Predictions of a model fitted to DFT for known or invented materials

ML-DFT-HSE06 run on Ti2Mn2RhIrSi2 (space group No. 115) finished: predicted lowest direct energy gap with spin–orbit effects = 1.26 eV
ML-r2SCAN+rVV10 run on RbBr4 (space group No. 1) finished: predicted lowest direct energy gap with spin–orbit effects = 2.00 eV
ML-DFT-HSE06 run on CsAgCaCl4 (space group P21/m) finished: predicted lowest direct energy gap with spin–orbit effects = 4.86 eV
ML-r2SCAN+rVV10 run on Fr2Li2As2S6 (space group No. 12) finished: predicted lowest direct energy gap with spin–orbit effects = 2.26 eV
ML-DFT-HSE06 run on Sr2AcNbN4 (space group Pmn21) finished: predicted lowest direct energy gap with spin–orbit effects = 2.70 eV
ML-DFT-r2SCAN run on LiVTeO6 (space group No. 163) finished: predicted lowest direct energy gap with spin–orbit effects = 1.97 eV
ML-r2SCAN+rVV10 run on dilithium tetrachlorocuprate (Li2CuCl4) (space group No. 74) finished: predicted lowest direct energy gap with spin–orbit effects = 1.01 eV
ML-r2SCAN+rVV10 run on FrLuI4 (space group P21/c) finished: predicted lowest direct energy gap with spin–orbit effects = 3.22 eV